Machine-learning estimates for possibly hypothetical materials (not calculations):

We ran ML-r2SCAN with HSE06's shift on Si<sub>0.66</sub>Zr<sub>0.18</sub>Ca<sub>0.13</sub>Y<sub>0.03</sub>O<sub>1.24</sub>N<sub>0.41</sub> glass (remark: a learned potential made the glass; this method failed a lab check) and found that its predicted Tauc optical gap is 4.33 eV.
When a neutral missing Ag atom in calcium silver tin phosphide (Ca<sub>2</sub>AgSn<sub>2</sub>P<sub>3</sub>) in P6<sub>3</sub>/mmc (under silver-rich conditions) is calculated with ML-r²SCAN, the defect formation energy is 0.13 eV.
We ran ML-HSE on copper tantalum selenide (CuTaSe<sub>3</sub>) in Pnma and found that its E<sub>f</sub> is -0.72 eV/atom.
When ML phosphorene supported on Al(111) is calculated with ML-r2SCAN+rVV10 with HSE06 band edges (remark: this method failed a lab check), the barrier height Φ<sub>Bn</sub> is 0.41 eV.
When iron gold arsenide (Fe<sub>2</sub>Au<sub>5</sub>As<sub>3</sub>) in Pmn2<sub>1</sub> is calculated with ML-r2SCAN+rVV10, the rigidity modulus is 23.5 GPa.
When the ZnTe–Al<sub>0.5625</sub>Ga<sub>0.4375</sub>As<sub>0.5</sub>Sb<sub>0.5</sub> heterointerface, strained to InAs (001) is calculated with ML-HSE06 + SOC (remark: this method failed a lab check), the conduction band offset E<sub>c</sub>(Al<sub>0.5625</sub>Ga<sub>0.4375</sub>As<sub>0.5</sub>Sb<sub>0.5</sub>) − E<sub>c</sub>(ZnTe) is -0.46 eV.
We ran ML-RPBE on the (20-3) surface of intermetallic TaPd<sub>2</sub>Pt<sub>4</sub> in C2/m and found that its RPBE adsorption energy of O is -0.19 eV.
We ran ML-r²SCAN on Si and V on each other's sites in VFe3Si2 in P-3m1 (charge: 0) and found that its energy cost of swapping two nearby atoms is 1.51 eV.
We ran ML-r2SCAN+U on the titanium–yttrium anti-site defect pair in yttrium titanium oxide (YTiO<sub>3</sub>) in Pnma (charge: 0) and found that its energy cost of swapping two nearby atoms is 2.13 eV.
When Sn<sub>18</sub>Ga<sub>10</sub>Se<sub>72</sub> glass (at.%) is calculated with ML-r2SCAN with HSE06's shift (remark: a learned potential made the glass; this method failed a lab check), the predicted Tauc optical gap is 1.11 eV.
When the (10-1) surface of Li<sub>3</sub>Zn<sub>5</sub>BPN<sub>7</sub> in P-1 is calculated with ML-r2SCAN+rVV10, the surface energy per unit area is 1.16 J/m².
When Ca2TeO4 in Pbca is calculated with ML-r²SCAN, the E<sub>f</sub> is -2.39 eV/atom.
When a Sb-on-Sn substitution in magnesium tin nitride (MgSnN<sub>2</sub>) in I-42d is calculated with ML-r2SCAN with HSE06 band edges (remark: further charges may be stable), the (0/+) donor level above the valence band is 2.13 eV.
We ran ML-r²SCAN on intermetallic Zn<sub>8</sub>Ga<sub>3</sub>NiAg<sub>3</sub> in P2<sub>1</sub>/m and found that its K<sub>0</sub> is 93 GPa.
We ran ML-r2SCAN+rVV10 with HSE06 band edges on ML antimonene supported on PdBi<sub>2</sub> (remark: this method failed a lab check) and found that its barrier height Φ<sub>Bn</sub> is 0.55 eV.
We ran ML-r²SCAN on a film of Os<sub>3</sub>Ru on a-HfO<sub>2</sub> (remark: a learned potential made the glass) and found that its work of separation W<sub>sep</sub> without relaxation is 2.18 J/m².